rhombohedral Hg<sub>3</sub>Ga<sub>2</sub>SeS<sub>5</sub> (R3) (T = 300 K) was studied in ML-r²SCAN, where its isotopically pure lattice thermal conductivity equals 0.6 W m-1 K-1.
tetragonal LiZn<sub>4</sub>In<sub>4</sub>Ag<sub>3</sub>Te<sub>12</sub> (P4/n) was studied in ML-r²SCAN+rVV10, where its mean κ<sub>lat</sub> at room temperature with no phonon–isotope scattering (r2SCAN phonon BTE) equals 1.0 W m-1 K-1.
RbNdTe2 (R-3m) (at 300 K) was studied in ML-r²SCAN+rVV10, where its isotopically pure lattice thermal conductivity equals 2.6 W m-1 K-1.
Cs4NiPtAs4 (Amm2) was studied in ML-r²SCAN, where its mean κ<sub>lat</sub> at room temperature with no phonon–isotope scattering (r2SCAN phonon BTE) equals 0.5 W m-1 K-1.
Within ML-r²SCAN, Ca3Al3NbSi2O14 (P-1) (at 300 K) is found to have an isotopically pure lattice thermal conductivity of 2.0 W m-1 K-1.
rhombohedral Sr<sub>3</sub>LuRhO<sub>6</sub> (R-3c) (T = 300 K) was studied in ML-r²SCAN, where its isotopically pure lattice thermal conductivity equals 6 W m-1 K-1.
Within ML-r²SCAN, orthorhombic Li<sub>10</sub>Pa<sub>2</sub>Ti<sub>3</sub>Sn<sub>2</sub>O<sub>20</sub> (Pmm2) (T = 300 K) is found to have an isotopically pure lattice thermal conductivity of 4 W m-1 K-1.
rhombohedral ThGa<sub>2</sub>TcF<sub>12</sub> (R-3) (T = 300 K) was studied in ML-r²SCAN+U, where its isotopically pure lattice thermal conductivity equals 2.8 W m-1 K-1.
Within ML-r²SCAN, orthorhombic Sr<sub>5</sub>Zn<sub>3</sub>Ge<sub>3</sub>Pb<sub>4</sub>Br<sub>4</sub>O<sub>16</sub> (Pnma) (T = 300 K) is found to have an isotopically pure lattice thermal conductivity of 0.7 W m-1 K-1.
MnHgS2 (P-4m2) was studied in ML-r²SCAN, where its mean κ<sub>lat</sub> at room temperature with no phonon–isotope scattering (r2SCAN phonon BTE) equals 1.6 W m-1 K-1.
tetragonal AgCd<sub>2</sub>GaSe<sub>4</sub> (I-42m) (T = 300 K) was studied in ML-r²SCAN+rVV10, where its isotopically pure lattice thermal conductivity equals 1.4 W m-1 K-1.
monoclinic Ag<sub>4</sub>Hg<sub>4</sub>Sb<sub>3</sub>AsS<sub>12</sub> (Cc) was studied in ML-r²SCAN+rVV10, where its mean κ<sub>lat</sub> at room temperature with no phonon–isotope scattering (r2SCAN phonon BTE) equals 0.28 W m-1 K-1.
tetragonal YGeO<sub>3</sub> (I-42m) (T = 300 K) was studied in ML-r²SCAN+rVV10, where its isotopically pure lattice thermal conductivity equals 6 W m-1 K-1.
tetragonal Sr<sub>4</sub>Hf<sub>3</sub>O<sub>10</sub> (I4/mmm) was studied in ML-r²SCAN, where its mean κ<sub>lat</sub> at room temperature with no phonon–isotope scattering (r2SCAN phonon BTE) equals 2.4 W m-1 K-1.
monoclinic La<sub>3</sub>SmGaFe<sub>3</sub>O<sub>16</sub> (Pm) (T = 300 K) was studied in ML-r²SCAN+U, where its isotopically pure lattice thermal conductivity equals 2.6 W m-1 K-1.
Within ML-r²SCAN+rVV10, rhombohedral ordered Cs<sub>0.75</sub>Rb<sub>0.25</sub>ZrAgS<sub>3</sub> (R3) (T = 300 K) is found to have an isotopically pure lattice thermal conductivity of 0.6 W m-1 K-1.